Surrogate-model predictions

{"compound": "Pm-3m CoGa(110) on Fd-3m SrPd2(110)", "method": "ML-predicted r2SCAN+rVV10", "work of separation [J m⁻²]": 2.64}
{"compound": "R-3m PdCoO2(01-15) on Fm-3m Cs2TeCl6(100)", "method": "ML-predicted r2SCAN+rVV10", "remark": "this method failed a lab check: work of separation", "work of separation [J m⁻²]": 0.4}
{"compound": "gold(111) (Fm-3m) deposited on ditantalum silicide (112) (I4/mcm)", "method": "ML-predicted r2SCAN+rVV10", "work of separation [J m⁻²]": 3.25}
{"compound": "dihafnium sulfide (0001) (P63/mmc) deposited on indium(I) iodide (001) (Cmcm)", "method": "ML-predicted r2SCAN+rVV10", "remark": "this method failed a lab check: work of separation", "work of separation [J m⁻²]": 1.65}
{"compound": "Fm-3m LaMg3(100) on P-4m2 Si3Ge(112) [diamond structure (110)]", "method": "ML-predicted r2SCAN+rVV10", "remark": "this method failed a lab check: work of separation", "work of separation [J m⁻²]": 2.55}
{"compound": "Cmcm Hf3AlN(001) on Fm-3m NaF(100)", "method": "ML-predicted r2SCAN+rVV10", "remark": "this method failed a lab check: work of separation", "work of separation [J m⁻²]": 0.82}
{"compound": "silver copper sulfide (110) (Cmcm) deposited on lead sulfide (110) (Fm-3m)", "method": "ML-predicted r2SCAN+rVV10", "work of separation [J m⁻²]": 0.72}
{"compound": "Zr5Si3(10-10) (P63/mcm) deposited on lanthanum monosulfide (100) (Fm-3m)", "method": "ML-predicted r2SCAN+rVV10", "work of separation [J m⁻²]": 2.06}